Estimates, from a fitted model

Columns: ML-estimated elastic stiffness constant C11 [GPa]; ML-estimated Debye temperature [K]; ML-estimated formation energy [eV/at.]; ML-estimated thermal conductivity k [W/(m K)]; ML-estimated bulk modulus [gigapascals]
AlGdNa2O4, 152 461 -2.96 3.0 91
Nd2Ge2O5, 164 357 -2.74 2.2 91
SrMg(SiO3)2, 205 592 -3.33 4.2 104
Tb0.46Gd0.54, 67 170 -0.08 6.9 38.6
K0.1Na0.9Cl, 48.0 302 -2.15 3.7 24.5
Sr(HO)2, 87 337 -2.01 8 31.8
LaSH, 133 358 -1.78 3.1 76
Cs4NaAg2Bi2Cl13, 42.6 167 -1.55 0.34 26.9
CeRu2Si1.94Al0.06, 221 334 -0.87 18 127
Mn2GeTe3, 69 190 -0.40 1.6 30.5
LaYb2Ti2CrO10, 294 483 -3.46 2.2 173
Co3Al2Ge3O12 (Ia-3d), 287 622 -2.18 4.5 183
MgSb (P6_3/mmc), 72 247 -0.37 2.8 40.8
Tl0.0304Ni3.0096Al0.88Ta0.08, 232 446 -0.39 19 179
ZrS1.59Se0.41, 133 260 -1.72 6.0 38.2
Cd0.76Mg0.24, 71 191 -0.05 75 47.0
HfSi2Ru2, 326 355 -0.82 21 199
Nd0.57Ho0.43, 62 165 -0.06 9 36.6
TlNiCl3, 44.2 177 -1.08 0.8 26.8
SrBa5ClF11, 93 285 -4.08 1.7 57
Fe0.64Ni0.36, 147 371 -0.02 69 123
Al0.1Sc0.9N, 411 823 -2.07 9 215
AlNb, 248 446 -0.39 32 152
InCu3, 141 267 -0.06 120 116